Predictions of a model fitted to DFT for real and hypothetical materials (not first-principles results):

La6YAg2Bi5 (P4/mmm) was studied in ML-r²SCAN+rVV10, where its elastic modulus c33 equals 103 GPa. NaAuAl2O4 (#187) was studied in ML-r²SCAN, where its elastic modulus c33 equals 440 GPa. Within ML-r²SCAN, Ag3SnB3S7 (#81) is found to have an elastic modulus c33 of 93 GPa. Within ML-r²SCAN and HSE06, Sr2CuSn2O7 (#113) is found to have an elastic modulus c33 of 138 GPa. Within ML-r²SCAN, AgSbTeO2F6 (P-1) is found to have an elastic modulus c33 of 37 GPa. Within ML-r²SCAN, Cr4VGe3 (I4/mcm) is found to have an elastic modulus c33 of 199 GPa. Hf3Zr5Sc6In3Rh8W3 (#6) was studied in ML-r²SCAN, where its elastic modulus c33 equals 212 GPa. Within ML-r²SCAN, Li2Ca2Si5S13 (#2) is found to have an elastic modulus c33 of 62 GPa. SrAg2InSn (#44) was studied in ML-r²SCAN, where its elastic modulus c33 equals 81 GPa. Within ML-r²SCAN, Co5Zn4Ga (Fmm2) is found to have an elastic modulus c33 of 246 GPa. Within ML-r²SCAN, Zr3In2C2 (#164) is found to have an elastic modulus c33 of 199 GPa. Within ML-r²SCAN, ordered Tm3Al3.5Ga9.5Ir3 (#99) is found to have an elastic modulus c33 of 187 GPa. Within ML-r²SCAN, CoPt4Zn (#123) is found to have an elastic modulus c33 of 289 GPa. Within ML-r²SCAN, BaCa2Hf3V2O14 (#2) is found to have an elastic modulus c33 of 141 GPa. Within ML-r²SCAN+rVV10 and r²SCAN, K2In3AgGe3Se12 (#82) is found to have an elastic modulus c33 of 34 GPa. Tl2Mo4Se3SCl14 (#2) was studied in ML-r²SCAN+U+rVV10, where its elastic modulus c33 equals 29 GPa. Within ML-r²SCAN+U, CaAl2(P2O7)2 (#2) is found to have an elastic modulus c33 of 170 GPa. Within ML-r²SCAN, K2Hg3Ni7O14 (#12) is found to have an elastic modulus c33 of 142 GPa. Within ML-r²SCAN, NaNbN2 (#166) is found to have an elastic modulus c33 of 240 GPa. Within ML-r²SCAN+U, Mg3Mn3(VTe4)4 (#1) is found to have an elastic modulus c33 of 55 GPa. Sc4CuAgAu2 (#166) was studied in ML-r²SCAN, where its elastic modulus c33 equals 175 GPa. FePrGaPt (#47) was studied in ML-r²SCAN, where its elastic modulus c33 equals 150 GPa. Sr2Ga3Zn6 (#189) was studied in ML-r²SCAN, where its elastic modulus c33 equals 94 GPa. La2ZrFe2SnF18 (#148) was studied in ML-r²SCAN+U, where its elastic modulus c33 equals 56 GPa.